Estimated by a model fitted to DFT

Crystal  Symmetry  Case  Theory  Result
α-Al2O3  -  complex of a Ba_Al substitution and F replacing an O atom  ML-HSE06  pair binding energy for a Fermi level at mid-gap 1.22 eV
α-quartz SiO2  -  complex of a silver atom occupying a silicon site and tellurium substituting for oxygen  ML-HSE06  energy gain upon Ag_Si(+1) + Te_O(+2) → Ag_Si–Te_O(+3) 6.74 eV
zinc-blende InP  -  Be_In-Mo_In complex  estimated HSE06  neutral binding energy 1.4 eV
cubic diamond (C)  -  first-neighbour pair formed by a single Ni interstitial and Ag on the C sublattice  surrogate HSE06  stabilization energy of the pair in Ag_C(0) + Ni_i(+1) → Ag_C–Ni_i(+1) 3.17 eV
4H-SiC  -  Mg_Si-Zn_Si pair  surrogate HSE06  energy released by the reaction Mg_Si(0) + Zn_Si(-1) → Mg_Si–Zn_Si(-1) 0.39 eV
wurtzite ZnO  -  Ag_Zn substitution next to lanthanum substituting for zinc  surrogate HSE06  binding energy for Ag_Zn(0) + La_Zn(+1) → Ag_Zn–La_Zn(+1) 0.17 eV
HfO2  Pca21  nearest-neighbour pair of substitutional N on the O site and an empty Hf lattice site  ML-HSE06  pair binding energy for a Fermi level at the host's own trapped hole's level 4.01 eV
monoclinic ZrO2  -  germanium substituting for zirconium beside arsenic in place of one zirconium atom  surrogate HSE06  binding energy for E_F pinned at the host's own trapped hole's level 0.37 eV
c-Si  -  complex of the Mn interstitial and one Ag atom in place of a host Si atom at nearest-neighbour separation  ML-estimated HSE06  binding energy evaluated at the conduction band's bottom 1.82 eV
zinc-blende SiGe  F-43m  nearest-neighbor pair of a H atom at an interstitial site and O in place of one Ge atom, an ordered alloy  estimated HSE06  stabilization energy of the pair in O_Ge(+1) + H_i(-1) → O_Ge–H_i(0) 1.81 eV
bulk 2H-MoS2  -  extra K atom between lattice sites and the Ti_Mo substitutional defect side by side  ML-estimated HSE06  fixed-charge binding energy (q = 0) 0.54 eV
zinc-blende ZnTe  -  substitutional F on the Te site paired with W occupying one Zn site at nearest-neighbour distance  ML-predicted HSE06  fixed-charge binding energy for F_Te(+1) + W_Zn(0) → F_Te–W_Zn(+1) 0.58 eV
quartz-type GeO2  -  Mo_Ge-P_Ge pair  ML-estimated HSE06  binding energy (positive if they attract) (Mo_Ge(0) + P_Ge(-1) → Mo_Ge–P_Ge(-1)) 0.94 eV
beta-Si3N4  -  nearest-neighbour configuration of interstitial H and the Cr interstitial  ML-HSE06  binding energy (positive if they attract) (Cr_i(+1) + H_i(-1) → Cr_i–H_i(0)) 1.86 eV
c-BN  -  nearest-neighbor pair of a hydrogen atom at an interstitial site and zirconium substituting for boron  ML-predicted HSE06  energy lowering upon pairing, Zr_B(0) + H_i(-1) → Zr_B–H_i(-1) 1.54 eV
wurtzite GaN  -  C at a site normally held by Ga next to one Cl atom in an interstitial position  ML-HSE06  energy lowering upon pairing, C_Ga(+1) + Cl_i(0) → C_Ga–Cl_i(+1) 2.01 eV